These calculated values have been blurred a little, so none is exact

* polar orthorhombic HfO2, substitutional La on the Hf site directly beside the F_O substitutional defect: approximate HSE06 (remark: the host may rearrange around F_O–La_Hf(+2); the host may rearrange around La_Hf(+1)) association energy for F_O(+1) + La_Hf(+1) → F_O–La_Hf(+2) 0.32 eV
* HfZrO4 (space group Pc), nearest-neighbour configuration of a vacancy left by a missing Zr atom and W substituting for Hf, an ordered alloy: approximate HSE06 (remark: a level of W_Hf–v_Zr may be missing) 0/-2 level below the conduction band minimum 4.23 eV
* hexagonal GaN, C on Ga's site next to Si on Ga's site: approximate HSE06 neutral complex dissociation energy 0.34 eV
* GeO2, Sn substituting Ge and migrating via a Ge vacancy in the -4 charge state, rutile: approximate r2SCAN migration barrier (along [0 0 1]) 2.4 eV
* α-Al2O3, one Zn atom in place of a host Al atom paired with an empty Al lattice site at nearest-neighbour distance: approximate HSE06 (remark: Zn_Al–v_Al(+2) can rearrange into a lower defect; Zn_Al–v_Al(+1) can rearrange into a lower defect; Zn_Al–v_Al can rearrange into a lower defect) thermodynamic +2/+1 level above the valence band 0.34 eV
* 2H-WSe2 (space group P63/mmc), complex of a V_Se vacancy and a missing W atom: approximate HSE06 (remark: the host may rearrange around v_Se–v_W(-2)) binding energy (positive if they attract) (v_Se(0) + v_W(-2) → v_Se–v_W(-2)) 1.97 eV
* rutile SnO2, N on the O site next to a H atom at an interstitial site: approximate HSE06 location of ε(+2/+1) above the valence band edge 0.72 eV
* 4H-SiC, Al_Si-Mg_Si pair: approximate HSE06 defect-pair binding energy for Al_Si(-1) + Mg_Si(+1) → Al_Si–Mg_Si(0) 0.29 eV